| crystal | symmetry | system | theory | remark | result |
|---|---|---|---|---|---|
| 1L BiOBr supported on ZrSiTe | - | - | ML-r²SCAN+rVV10 | - | unrelaxed work of separation 0.2 J/m² |
| Ag2AlF5 | #63 | - | ML-r2SCAN meta-GGA | - | hole mass 6 m_e |
| Cu3SrSi4O12 | #204 | - | ML-r²SCAN+U | - | predicted band gap 2.5 eV |
| Ge2Sn2WMoO14 | #2 | - | ML-r²SCAN+rVV10 | - | shear modulus 78 GPa |
| 2L-Ta2Te3 | - | - | ML-r²SCAN+rVV10 | this method failed a lab check | work of separation 0.35 J/m² |
| Pt3W deposited on amorphous SiO2 | - | - | ML-r2SCAN meta-GGA | a learned potential made the glass | unrelaxed work of separation 0.5 J/m² |
| Ca3CdSi7H6N8O5 | I-4m2 | - | ML-r²SCAN+rVV10 | - | hole mass 2.6 m_e |
| Sc4FeGa3 | #123 | - | ML-r2SCAN meta-GGA | - | shear modulus 43 GPa |
| non-crystalline Hf-Al-Si-O-N (cation ratio Hf:Al:Si = 48:37:15, N/(N+O) = 0.3) | - | - | ML-r²SCAN+rVV10 | a learned potential made the glass | formation energy -2.8 eV/atom |
| non-crystalline TaGaZnOx (Ta:Ga:Zn = 50:31:19) | - | - | ML-r²SCAN+rVV10 | a learned potential made the glass | Young's modulus 92 GPa |
| CsSb(SO4)2 | #19 | - | ML-HSE06 hybrid DFT | - | predicted band gap 5.9 eV |
| As10Te3 | R-3m | - | ML-r²SCAN+rVV10 | - | predicted band gap 0.0 eV |
| Ag2F(10-10)/ZnSe(110) interface | - | - | ML-r²SCAN+rVV10 | this method failed a lab check | work of separation 1.1 J/m² |
| H5BNCl | #36 | - | ML-HSE06 hybrid DFT | - | predicted band gap 7.2 eV |
| SrTh4(PO4)6 | #148 | H_i defect, growth conditions giving the lowest defect formation energy | ML-r²SCAN with HSE06 band edges | further charges may be stable | formation energy with Fermi level in mid gap 1.2 eV |
| amorphous Sc53As28Al19 oxide | - | - | ML-r2SCAN meta-GGA | a learned potential made the glass | formation energy -3.0 eV/atom |
| Ru2CrSi | Fm-3m | (210) surface | ML-r²SCAN+rVV10 | - | surface energy 3.3 J/m2 |
| InGeF5 | #71 | - | ML-G0W0 with spin-orbit coupling | - | predicted band gap 5.7 eV |
| Au3In/Ge(001) | - | - | ML-r²SCAN with HSE06 band edges | this method failed a lab check | electron barrier 0.7 eV |
| non-crystalline Ga–Ge–Se (30 at.% Ga, 35 at.% Ge and 35 at.% Se) | - | - | ML-r2SCAN meta-GGA | a learned potential made the glass | static dielectric constant 17 |
| GdTaO3(IrO3) | #2 | - | ML-HSE06 hybrid DFT | without LO-TO splitting | highest zone-center phonon 838 cm-1 |
| a-SiO2/terbium oxide/a-HfO2 heterostructure | - | - | ML-r2SCAN meta-GGA | a learned potential made the glass; this method failed a lab check; the HfO2 is largely crystalline | threshold shift -0.41 V |
| non-crystalline Zn–Te–S (17 at.% Zn, 26 at.% Te and 57 at.% S) | - | - | ML-r²SCAN+rVV10 | a learned potential made the glass | Young's modulus 22 GPa |
| amorphous Sb74In26 oxide | - | - | ML-r²SCAN+rVV10 | a learned potential made the glass | Young's modulus 93 GPa |
| Sn7Pt3O20 (010) surface | #37 | - | an ML model of the study of adsorption in HSE06 (starting from r²SCAN's structures) | - | adsorption energy of F by HSE06 1.2 eV |
| Y3AsCr2 | #164 | - | ML-r2SCAN meta-GGA | - | plasma frequency 1.9 eV |
| KTa0.5Nb0.5O3–NaSbO3 heterointerface on a (001) GdScO3 substrate | - | - | an ML model of a dielectric-dependent hybrid+SOC | this method failed a lab check | electron barrier from the first layer into the second -0.9 eV |
| Hg3ZnAs2Br2 (010) surface | #7 | - | ML-r2SCAN meta-GGA | - | surface energy 0.1 J/m2 |
| platinum dialuminide (211) surface | #140 | - | ML-r2SCAN meta-GGA | - | work function 4.4 eV |
| HgMgAs4 | #22 | - | ML-r²SCAN+rVV10 | - | bulk modulus 42 GPa |
| TiAgZn | Ama2 | - | ML-r2SCAN meta-GGA | - | formation energy -0.1 eV/atom |
| AsAl2P3 | Imm2 | - | ML-r²SCANh | without LO-TO splitting | highest zone-center phonon 473 cm-1 |